Estimates from a network trained on simulations for possibly hypothetical materials (not simulated directly):

According to ML-r2SCAN+rVV10, AgAu2GeP4 (space group I-42m, #121) has an Im(ε) at 633 nm of 8.6.
At the ML-r2SCAN+rVV10 and r2SCAN level, Ag3TaSe4 (silver tantalum selenide) (space group P-43m, #215) shows a maximum shear piezoelectric response d_shear of 10.0 pC/N.
According to ML-DFT-r2SCAN, Ti12Nb2Al3Zn3N9 (space group P4, #75) has a reflectance at the dip of 49.4 %.
At the ML-DFT-r2SCAN level, NiSiN2 (space group Pna21) shows a vibrational contribution to the free energy at 298 K of 76 meV atom⁻¹.
At the ML-DFT-r2SCAN level, SrAg3Ge (strontium silver germanide) (space group I4mm, #107) shows an elastic constant C12 of 32 GPa.
According to ML-DFT-r2SCAN, Si2Ga2Ge (space group P-3m1, #164) has a mass density of 4.33 g/cm^3.
At the ML-DFT-r2SCAN level, Sr3ZnGe2 (space group P21/c) shows an energy separation between the two lowest conduction bands of 0.06 eV.
At the ML-DFT-r2SCAN level, Ba2SnPt2 (space group P4/mbm) shows a R(650 nm) of 47.6 %.
At the ML-r2SCAN+rVV10 level, a neutral vacancy on the Te sublattice in RbInTe2 (rubidium indium telluride) (space group I4/mcm, #140) shows a net moment change per monovacancy (ΔM_vac) of 0.002 Bohr magnetons.
At the ML-DFT-r2SCAN level, CaZn(CO3)2 (space group P21, #4) shows an Eb (electron polaron) of 221 meV.
According to ML-DFT-r2SCAN, Ir2LaSn (space group P4/mmm) has a vl of 3.94 km s⁻¹.
According to ML-DFT-r2SCAN, PtCuAu6 (space group P4/mmm) has a worst-axis ρ0λ of 11.4 ×10⁻¹⁶ Ω m².